# Estimates from a network trained on simulations for materials that may not exist

| compound | functional | remark | electron barrier [eV] |
|---|---|---|---|
| GaN covered by Hf0.9Er0.1O1.95 | ML-r2SCAN with hybrid band edges | a learned potential made the glass; this method failed a lab check; 4f levels left out | 1.85 |